Within ML-r2SCAN with HSE06 band edges, Ag on Pb's site in AgPbB5O9 [P21/c] (remark: further charges may be stable) is found to have a transition level ε(0/−) measured from the VBM of 1.86 eV.